Machine-learning estimates, not calculations

{"formula": "monoclinic HfO2", "case": "pair made of a Ti-for-Hf substitution and interstitial H (Ti(Hf)–H(i))", "xc": "estimated HSE06", "binding energy Eb for Fermi level at the host's own trapped hole's level (> 0 is attractive) [eV]": 0}
{"formula": "zinc-blende BN", "case": "pair made of a C-for-B substitution and a Mg-for-B substitution (C(B)–Mg(B))", "xc": "ML-estimated HSE06", "binding energy Eb for C(B) (q = -1) + Mg(B) (q = -1) -> (C(B)–Mg(B)) (q = -2) (> 0 is attractive) [eV]": 0.34}
{"formula": "2H-WSe2", "sg": "P6_3/mmc, #194", "case": "pair made of a C-for-W substitution and a P-for-Se substitution (C(W)–P(Se))", "xc": "ML-HSE06", "binding energy Eb for C(W) (q = 0) + P(Se) (q = -1) -> (C(W)–P(Se)) (q = -1) (> 0 is attractive) [eV]": 0.31}
{"formula": "wurtzite GaN", "case": "pair made of a Sr-for-Ga substitution and a Sr-for-Ga substitution (Sr(Ga)–Sr(Ga))", "xc": "surrogate HSE06", "binding energy Eb for Sr(Ga) (q = -1) + Sr(Ga) (q = 0) -> (Sr(Ga)–Sr(Ga)) (q = -1) (> 0 is attractive) [eV]": 0.28}
{"formula": "cubic GaP", "case": "pair made of a Mo-for-Ga substitution and a Te-for-P substitution (Mo(Ga)–Te(P))", "xc": "ML-estimated HSE06", "binding energy Eb for Fermi level at the valence band maximum (> 0 is attractive) [eV]": -0.54}
{"formula": "HfZrO4", "sg": "Pc, #7", "case": "pair made of a Cu-for-Hf substitution and a W-for-Zr substitution (Cu(Hf)–W(Zr)), an ordered alloy", "xc": "surrogate HSE06", "binding energy Eb for Cu(Hf) (q = -3) + W(Zr) (q = -1) -> (Cu(Hf)–W(Zr)) (q = -4) (> 0 is attractive) [eV]": -0.12}
{"formula": "HfSiO4", "sg": "I4_1/amd, #141", "case": "pair made of an In-for-Hf substitution and a K-for-Si substitution (In(Hf)–K(Si))", "xc": "ML-HSE06", "binding energy Eb for In(Hf) (q = -1) + K(Si) (q = -2) -> (In(Hf)–K(Si)) (q = -3) (> 0 is attractive) [eV]": -0.16}
{"formula": "cubic In2O3", "case": "pair made of a Cl-for-O substitution and interstitial Li (Cl(O)–Li(i))", "xc": "surrogate HSE06", "binding energy Eb for Fermi level at the host's own trapped hole's level (> 0 is attractive) [eV]": -0.29}
{"formula": "CuAu-I ordered InGaAs2", "sg": "P-4m2, #115", "case": "pair made of As on the In site and interstitial Ni (As(In)–Ni(i)), an ordered alloy", "xc": "ML-estimated HSE06", "binding energy Eb for As(In) (q = 0) + Ni(i) (q = 0) -> (As(In)–Ni(i)) (q = 0) (> 0 is attractive) [eV]": 0.57}
{"formula": "α-Al2O3", "case": "pair made of a K-for-Al substitution and interstitial K (K(Al)–K(i))", "xc": "surrogate HSE06", "binding energy Eb for Fermi level in the middle of the gap (> 0 is attractive) [eV]": 1.3}
{"formula": "β-Ga2O3", "case": "pair made of an As-for-Ga substitution and interstitial H (As(Ga)–H(i))", "xc": "ML-HSE06", "binding energy Eb for As(Ga) (q = +2) + H(i) (q = +1) -> (As(Ga)–H(i)) (q = +3) (> 0 is attractive) [eV]": -0.62}
{"formula": "4H-SiC", "sg": "P63mc", "case": "Cl on C's site next to F on Si's site", "xc": "ML-predicted HSE06", "binding energy Eb for Cl(C) (q = -1) + F(Si) (q = -1) -> (Cl(C)–F(Si)) (q = -2) (> 0 is attractive) [eV]": 5.01}